Estimates for ideal, clean interfaces

Formula; Functional; Work of separation (WoS) [J/m²]
orthorhombic TiGe2(010) with a tetragonal CuAu(101) overlayer; ML-predicted r²SCAN+rVV10; 2.29
orthorhombic NiSi(001) with a B2 VTc(110) overlayer; ML-predicted r²SCAN+rVV10; 4.19